Output of a DFT surrogate (not first-principles results)

| Crystal | Symmetry | System | Functional | Position of filled surface states above the valence band edge [eV] |
|---|---|---|---|---|
| monoclinic Lu5CdSc5SiO18 | #7 | (010) surface plane | ML-DFT-r2SCAN | 0.50 |
| Gd6IrO12 | R-3 | (0001) surface | ML-DFT-r2SCAN | 0.24 |
| tetragonal CdInGaSe4 | #82 | (110) surface plane | ML-r2SCAN+rVV10 | 0.37 |
| tetragonal Tl3Sb2PSe4S2 | #82 | (110) surface plane | ML-DFT-r2SCAN | 0.13 |
| orthorhombic BaFeF5 | #19 | (001) surface plane | ML-DFT-r2SCAN | 0.20 |
| cubic Zn4As6N12Se | #217 | (310) surface plane | ML-DFT-r2SCAN | 1.3 |
| orthorhombic MgMoO4 | #63 | (010) surface plane | ML-r2SCAN+U | 0.6 |
| tetragonal ZnSb2 | #92 | (102) surface plane | ML-r2SCAN+rVV10 | 0.21 |
| monoclinic Y2TiO5 | #15 | (001) surface plane | ML-DFT-r2SCAN | 0.26 |
| tetragonal Zr2VO6 | #136 | (110) surface plane | ML-r2SCAN+U | 0.6 |
| monoclinic Ba3SrTa4O15 | #8 | (010) surface plane | ML-DFT-r2SCAN | 0.35 |
| rhombohedral Cr2(SO4)3 | #148 | (10-14) surface plane | ML-r2SCAN+U | 0.22 |